{"compound": "GdB₆/Ge (111) stack", "method": "ML-r2SCAN", "interfacial energy σ [J/m2]": 0.94}